# Neural-network predictions for materials that may not exist

tetragonal HfNbAl2 (P4/mmm, no. 123) | ML-r2SCAN | estimated VBM–CBM gap 0.0 eV
ZrNiAs2 (P4/nmm) | ML-r2SCAN | estimated VBM–CBM gap 0.0 eV
monoclinic La3Y9Si4Ag2 (C2/m, no. 12) | ML-r2SCAN | estimated VBM–CBM gap 0.0 eV
Nb15Ge3B8C6 (P-43m) | ML-r2SCAN | estimated VBM–CBM gap 0.0 eV
Ti13As2AuC9 (F222) | ML-r2SCAN | estimated VBM–CBM gap 0.0 eV
BaCdO2 (P3221) | ML-vdW-DF3-opt2 | estimated VBM–CBM gap 1.5 eV
tetragonal Ga5As4P (I-4m2, no. 119) | ML-r2SCAN+rVV10 | estimated VBM–CBM gap 1.3 eV
tetragonal YFeZn2Ga4 (P-4m2, no. 115) | ML-PBEsol | estimated VBM–CBM gap 0.0 eV
trigonal Li3Ag10Ge5 (P31m, no. 157) | ML-r2SCAN | estimated VBM–CBM gap 0.0 eV
rhombohedral SrGa9Cu3Ni (R-3, no. 148) | ML-r2SCAN | estimated VBM–CBM gap 0.0 eV
rhombohedral BaCa2Pt9 (R-3m, no. 166) | ML-r2SCAN | estimated VBM–CBM gap 0.0 eV
Sc8Co (P-62m) | ML-r2SCAN | estimated VBM–CBM gap 0.0 eV
rhombohedral CuRh3S8 (R-3, no. 148) | ML-r2SCAN | estimated VBM–CBM gap 0.0 eV
Rh2Pd5Pt2 (P-1) | ML-r2SCAN | estimated VBM–CBM gap 0.0 eV
hexagonal Zr3ScInBi2 (P6/mmm, no. 191) | ML-r2SCAN+rVV10 | estimated VBM–CBM gap 0.0 eV
CaTa5Bi4O18 (P4/mbm) | ML-r2SCAN | estimated VBM–CBM gap 0.0 eV
Ca2AlO2(BO3) (C2/m) | ML-r2SCAN+U | estimated VBM–CBM gap 5.0 eV
tetragonal Y2Pt3ZnAl4 (P-4m2, no. 115) | ML-r2SCAN | estimated VBM–CBM gap 0.0 eV
triclinic MnSO3 (P-1, no. 2) | ML-r2SCAN+rVV10 | estimated VBM–CBM gap 3.3 eV
double perovskite Ba2ZnReO6 | ML-r2SCAN | estimated VBM–CBM gap 0.0 eV
trigonal Sc4C (P-3m1, no. 164) | ML-r2SCAN | estimated VBM–CBM gap 0.0 eV
orthorhombic Sr2ZnSbP (Cmc21, no. 36) | ML-r2SCAN | estimated VBM–CBM gap 0.5 eV
monoclinic NaCaMg3WN5 (Cm, no. 8) | ML-optB86b-vdW | estimated VBM–CBM gap 2.4 eV
rhombohedral Fe3HfO6 (R-3, no. 148) | ML-r2SCAN | estimated VBM–CBM gap 0.2 eV